Values estimated by a neural network for known or invented materials

ML-r2SCAN run on Sr2Ga7In (space group No. 115) finished: reflectance (450 nm) = 62.7 %